Properties predicted by machine learning for materials that may not exist (not first-principles results).

Q: What does ML-r2SCAN+U give for a neutral Ge vacancy (VGe) in Nd2BaGe2O7 in No. 139 (μ_Ge at the Ge-rich limit)?
A: The energy of formation is -0.12 eV.